Estimated by a model fitted to DFT

surrogate r2SCAN+rVV10 predicts that Cmmm BiTi8O7(010) on Pmmn RuB2(100) has an interface separation energy of 2.6 J m-2.

surrogate r2SCAN+rVV10 gives Pm$\bar{3}$m MgAu(110)/Cmcm scandium digermanide (021) an interface separation energy of 1.7 J m-2.